Machine-learning estimates, not calculations

R-3m KLuS2(10-14) on Fm-3m Rb2O(110) by ML-estimated r2SCAN+rVV10 → W<sub>sep</sub> 0.76 J/m2
Fe (100)/BaSnO<sub>3</sub> (100) junction by ML-estimated r2SCAN+rVV10 (remark: this method failed a lab check: work of separation) → W<sub>sep</sub> 2.89 J/m2
CaO (100)/RuGa<sub>2</sub> (001) junction by ML-estimated r2SCAN+rVV10 → W<sub>sep</sub> 0.95 J/m2
HoTe (100)/Ca<sub>2</sub>PI (0001) junction by ML-estimated r2SCAN+rVV10 (remark: this method failed a lab check: work of separation) → W<sub>sep</sub> 0.31 J/m2
Na<sub>2</sub>O (111) (antifluorite structure)/CuPd (110) interface by ML-estimated r2SCAN+rVV10 (remark: this method failed a lab check: a work of adhesion's change between two substrates) → W<sub>sep</sub> 0.7 J/m2
ThTe (111)/Ir (111) junction by ML-estimated r2SCAN+rVV10 → W<sub>sep</sub> 3.98 J/m2
Pd (110)/Co<sub>2</sub>MnSi (211) junction by ML-estimated r2SCAN+rVV10 → W<sub>sep</sub> 4.65 J/m2
Pd<sub>3</sub>Te<sub>2</sub> (110)/Sn (110) junction by ML-estimated r2SCAN+rVV10 → W<sub>sep</sub> 1.74 J/m2
Ca (110)/As (0001) junction by ML-estimated r2SCAN+rVV10 → W<sub>sep</sub> 1.97 J/m2
Th (100)/WN (10-10) junction by ML-estimated r2SCAN+rVV10 → W<sub>sep</sub> 3.06 J/m2
rhombohedral Ga<sub>2</sub>O<sub>3</sub> (0001)/BaBr<sub>2</sub> (001) junction by ML-estimated r2SCAN+rVV10 → W<sub>sep</sub> 1.05 J/m2
NbAu<sub>2</sub> (11-20)/TiTe<sub>2</sub> (0001) junction by ML-estimated r2SCAN+rVV10 → W<sub>sep</sub> 1.31 J/m2
La(001) on MgF2(110) (rutile structure) by ML-estimated r2SCAN+rVV10 (remark: this method failed a lab check: a work of adhesion's change between two substrates) → W<sub>sep</sub> 0.7 J/m2
Im-3m Na(100) on I4/mcm Zr2Si(211) by ML-estimated r2SCAN+rVV10 → W<sub>sep</sub> 1.06 J/m2
cubic La (111)/TaAs (101) junction by ML-estimated r2SCAN+rVV10 → W<sub>sep</sub> 3.08 J/m2
Im-3m Ta(110) on Fd-3m Fe3O4(110) by ML-estimated r2SCAN+rVV10 → W<sub>sep</sub> 3.66 J/m2
BaWO<sub>4</sub> (101) (scheelite structure)/K (110) interface by ML-estimated r2SCAN+rVV10 (remark: this method failed a lab check: a work of adhesion's change between two substrates) → W<sub>sep</sub> 0.63 J/m2
Cr<sub>2</sub>AlC (0001)/RbO (001) junction by ML-estimated r2SCAN+rVV10 (remark: this method failed a lab check: work of separation) → W<sub>sep</sub> 0.63 J/m2
Nb<sub>3</sub>B<sub>4</sub> (001)/MgSe<sub>2</sub> (100) junction by ML-estimated r2SCAN+rVV10 (remark: this method failed a lab check: work of separation) → W<sub>sep</sub> 2.71 J/m2
LaRu<sub>2</sub> (110)/RuSb<sub>2</sub> (110) junction by ML-estimated r2SCAN+rVV10 (remark: this method failed a lab check: work of separation) → W<sub>sep</sub> 2.54 J/m2
Sb<sub>2</sub>S<sub>3</sub> (100)/ZnAs (010) junction by ML-estimated r2SCAN+rVV10 → W<sub>sep</sub> 0.31 J/m2
P2/c LuTaO4(010) on R-3m MgB9N(10-11) by ML-estimated r2SCAN+rVV10 → W<sub>sep</sub> 1.24 J/m2
I4/mmm MoSi2(001) on F-43m ZnTe(110) by ML-estimated r2SCAN+rVV10 (remark: this method failed a lab check: work of separation) → W<sub>sep</sub> 0.91 J/m2
TiSi<sub>2</sub> (021) (Cmcm)/Si<sub>3</sub>Ge (112) [diamond structure (110)] junction by ML-estimated r2SCAN+rVV10 (remark: this method failed a lab check: work of separation) → W<sub>sep</sub> 2.13 J/m2